Machine-learning estimates, not calculations

estimated r²SCAN+rVV10 run on tetragonal V8N (100) on a cubic MgSe (100) substrate (remark: this method failed a lab check: work of separation) finished: work of separation = 1.9 J/m²
estimated r²SCAN+rVV10 run on orthorhombic NiGe (001) on a hexagonal LiPd (10-10) substrate finished: work of separation = 2.8 J/m²
estimated r²SCAN+rVV10 run on I4/mmm TiAl3(112) on P21/c LaTaO4(001) (remark: this method failed a lab check: work of separation) finished: work of separation = 0.9 J/m²
estimated r²SCAN+rVV10 run on trigonal V6C5 (0001) on a cubic InTe (111) substrate finished: work of separation = 1.8 J/m²
estimated r²SCAN+rVV10 run on tetragonal ZrSiSe (001) on a cubic Rb3AuO (100) substrate (remark: this method failed a lab check: work of separation) finished: work of separation = 0.5 J/m²
estimated r²SCAN+rVV10 run on orthorhombic NiB (111) on a tetragonal Sr3Ti2O7 (001) substrate (remark: this method failed a lab check: work of separation) finished: work of separation = 0.8 J/m²
estimated r²SCAN+rVV10 run on cubic Na (100) on an orthorhombic RbO (001) substrate (remark: this method failed a lab check: work of separation) finished: work of separation = 0.1 J/m²
estimated r²SCAN+rVV10 run on cubic CsPbCl3 (100) on an orthorhombic CaTiO3 (010) substrate finished: work of separation = 0.9 J/m²